As a reference point, Sr5Ta3VO15 (space group P-3m1) has an ML-estimated unit-cell parameter a of 4.909 Å.